Properties predicted by machine learning (not calculations).

Compound, Symmetry, System, Theory, Remark, Result
Zn2Sn3Sb7, P2/m, -, ML-r2SCAN, -, absorptive part of the interband relative permittivity at 0.75 eV 65
Ca2PbF6, I4/mmm, -, ML-r2SCAN+rVV10, -, hole mass parallel to the c-axis 3.7 mₑ
Cs6Mg3Si2GeTe12, Pm, -, ML-r2SCAN+rVV10 and r2SCAN, -, polaron mass for holes 1.77 mₑ
zinc peroxide (ZnO2), Pa-3, point defect Ag_Zn, "ML-r2SCAN, against HSE06's band edges", -, distance of the deepest charge transition level from the closer band edge 1.87 eV
CrMnCo4Si2, R-3m, -, ML-r2SCAN, -, "absorption cross section per particle volume (C_abs/V) for a small sphere immersed in water, 400 to 700 nm 6.75 μm²/μm³"
Mn2CrSbO6, P21/m, -, ML-r2SCAN+U shifted to the HSE06 gap, -, birefringence Δn at 589 nm 0.051
LiH4F5, I41/a, -, ML-r2SCAN shifted to the HSE06 gap, -, estimated energy difference ΔE (absorption onset minus band gap) 0.208 eV
BaCu(CO3)Br2, Pbcm, -, ML-r2SCAN, -, C44 20.0 GPa
Al2PtGa8, P4/mmm, -, ML-r2SCAN, -, absorptive part of the interband relative permittivity at 0.75 eV 107
NbO3, P21/c, -, ML-r2SCAN+rVV10, -, C11 168 GPa
"a-Al2O3–ZrO2 (48.1 mol% Al2O3, 51.9 mol% ZrO2)", -, -, ML-r2SCAN+rVV10, a learned potential made the glass, mean cation coordination number 5.27
LaAu3Al4, P4/mmm, -, ML-r2SCAN, -, absorptive part of the interband relative permittivity at 3 eV 13.1